# Values estimated by a neural network for materials that may not exist

HPTeO5 in P21/c was studied in ML-HSE06, where its estimated band gap Eg equals 5.38 eV.
Within ML-HSE06, Sc3Y3Gd10Te12O12 in I212121 is found to have an estimated band gap Eg of 1.60 eV.
MoNiGdNaO6 in P21 was studied in ML-HSE06, where its estimated band gap Eg equals 3.56 eV.
Within ML-HSE06, CuLa2S3 in P-1 is found to have an estimated band gap Eg of 1.35 eV.